ML estimates for real and hypothetical materials:

Task: estimate the ML-DFT (r2SCAN) result for LaCuGa3 (space group #221).
Answer: elastic modulus (E) 124 GPa

Task: estimate the ML-r2SCAN+rVV10 result for Ir(111) on LaGaO3(010) (orthorhombic perovskite structure).
Answer: interface spacing 2.0 Å